Output of a DFT surrogate

At the ML-HSE level, KAgCO3 (Ibca) shows a predicted band gap of 3.80 eV.

At the ML-HSE level, NaAlS2 (I-42d) shows a predicted band gap of 4.71 eV.

According to ML-HSE, strontium thorate (SrThO3) (R3c, No. 161) has a predicted band gap of 5.60 eV.

At the ML-HSE level, La2CoO4 (Cmce, No. 64) shows a predicted band gap of 3.02 eV.

According to ML-DD-RSH-CAM with spin-orbit coupling, YAgZnAs2 (P3m1, No. 156) has a predicted band gap of 0.70 eV.

According to ML-HSE, lithium calcium orthosilicate (Li2CaSiO4) (Pmn2_1, No. 31) has a predicted band gap of 6.83 eV.

According to ML-HSE, (CH4)2Ni(H2P2O7)2·2H2O (P-1) has a predicted band gap of 6.28 eV.

At the ML-HSE level, Sr10Sb2Se7 (P2_1/c, No. 14) shows a predicted band gap of 1.52 eV.

At the ML-HSE level, Cd21Te22S (P-1, No. 2) shows a predicted band gap of 1.18 eV.

According to ML-HSE, ZnGaSe2 (Pm) has a predicted band gap of 1.93 eV.

At the ML-HSE06 with spin-orbit coupling level, ThCo2Ni2SnAs3 (P4/mmm, No. 123) shows a predicted band gap of 0.00 eV.

At the ML-HSE level, Na3K3Bi2 (P3m1) shows a predicted band gap of 0.34 eV.

At the ML-DD-r2SCANH with spin-orbit coupling level, PbReO4F (C2/m, No. 12) shows a predicted band gap of 5.63 eV.

According to ML-HSE, AgMo3Ni6(PNi4)2 (P2_1/m, No. 11) has a predicted band gap of 0.00 eV.

At the ML-HSE level, Ba3Os2O9 (R-3m, No. 166) shows a predicted band gap of 0.72 eV.

According to ML-HSE, Al2CrF8 (C2/m, No. 12) has a predicted band gap of 3.96 eV.

At the ML-HSE level, Na5LiAl2F12 (R-3) shows a predicted band gap of 9.54 eV.

At the ML-HSE level, Li3BiO4 (Pnma, No. 62) shows a predicted band gap of 2.95 eV.

At the ML-HSE level, Al3Te4 (C2/m, No. 12) shows a predicted band gap of 0.45 eV.

At the ML-HSE level, Mg2MoO5 (I4_1/amd, No. 141) shows a predicted band gap of 3.91 eV.

At the ML-HSE level, Be5PtTe6 (P42/mmc) shows a predicted band gap of 1.42 eV.

At the ML-HSE level, K7I8 (Cm, No. 8) shows a predicted band gap of 2.60 eV.

According to ML-HSE, SiAsS (Pnna, No. 52) has a predicted band gap of 2.88 eV.

At the ML-HSE level, K5NaBr6 (C2/m, No. 12) shows a predicted band gap of 5.63 eV.